ML estimates for real and hypothetical materials

compound & space group & method & refractive index \\
\hline
SrBiAgSe$_2$S & Cmcm & ML-r2SCAN & 3.09 \\
RbF·H2O & Pmma & ML-r2SCAN & 1.415 \\
SrSi$_6$N$_8$ & Imm2 & ML-r2SCAN, of the electrons alone, at long wavelengths & 2.09 \\
Rb$_2$WO$_3$(TeO$_3$) & R3m & ML-r2SCAN and HSE06 & 1.83 \\
IrSbSe & P2$_1$3 & ML-r2SCAN & 3.96 \\
Al$_6$Hg$_2$Te$_3$S$_8$ & I-4 & ML-r2SCAN and r2SCAN+rVV10 & 2.45 \\
Zn2Ti3O8 & P4332 & ML-r2SCAN, of the electrons alone, at long wavelengths & 2.21 \\
MgScGaO$_4$ & P2/c & ML-r2SCAN+U and HSE06 & 1.87 \\
ZnSe2 & P42/m & ML-HSE06 & 2.62 \\
NaTiO(PO4) & C2 & ML-r2SCAN & 1.91 \\
Bi$_2$BAs$_3$O$_{12}$ & P6$_3$/m & ML-r2SCANh, of the electrons alone, at long wavelengths & 1.86 \\
Mg$_3$SbN & P6$_3$/mmc & ML-HSE06 & 3.15 \\
KTmZnS$_3$ & Cmcm & ML-r2SCAN and r2SCAN+rVV10 & 2.13 \\
CuAlSeS & I2$_1$2$_1$2$_1$ & ML-r2SCAN and PBEsol+U & 2.64 \\
MnCuH$_4$ & Cmc2$_1$ & ML-HSE06 & 2.56 \\
Ba$_2$AlTaO$_6$ & Fm-3m & ML-r2SCANh, of the electrons alone, at long wavelengths & 2.04 \\